Surrogate-model predictions.

At the ML-r2SCAN level, TeSnIrSe₃ (Cmcm, No. 63) shows an interband contribution to ε2 at 2 eV of 12.5.
According to ML-r2SCAN, Au₂Ru₄Pd₃Ir₃Al₂ (Pmm2, No. 25) has an interband contribution to ε2 at 2 eV of 31.1.
At the ML-r2SCAN level, Ti5Ga5Co3Ni5Rh2 (F-43m) shows an interband contribution to ε2 at 2 eV of 21.6.
At the ML-r2SCAN level, Hf₄GaB₂Bi (P6̄m2, No. 187) shows an interband contribution to ε2 at 2 eV of 17.7.